| formula | space group | case | functional | result |
|---|---|---|---|---|
| BaCa$_3$Mg$_6$Zn$_2$Bi$_6$ | R3m | - | ML-r2SCAN+rVV10 | ε$_2$ at 3 eV excluding the intraband (Drude) term 20 |
| P31c Si3N4(10-10) on F-43m ScNiBi(110) | - | - | ML-r2SCAN+rVV10 with HSE06 band edges | conduction band lineup (Si$_3$N$_4$ measured from ScNiBi) 3.5 eV |
| TiSi39C40 | Pm | at 300 K | ML-r2SCAN meta-GGA | ω at 50% κ$_{ph}$ accumulation 131 1/cm |
| La3Ta2As2N4 | I4/mmm | - | ML-r2SCAN meta-GGA | unscreened Drude plasma frequency ħω_p 2.3 eV |
| Ba$_6$Ca$_4$Mg$_3$Mn$_4$O$_{17}$ | P4/mmm | - | ML-r2SCAN meta-GGA | volume 15 Å³ per atom |
| WTi$_3$Fe$_4$ | Pmmm | - | ML-r2SCAN meta-GGA | lowest free-carrier plasma energy 4.0 eV |
| AgBe2GaSe4(110) slab | Pmn2_1, no. 31 | from the bulk band edges | ML-HSE06 hybrid DFT | CBM depth below vacuum 3.2 eV |
| P6$_3$/mmc AgCoO$_2$(10-10)/Pmn2$_1$ Te$_2$SO$_7$(010) heterojunction | - | - | ML-r2SCAN+rVV10 with HSE06 band edges | conduction band lineup (AgCoO$_2$ measured from Te$_2$SO$_7$) 0.9 eV |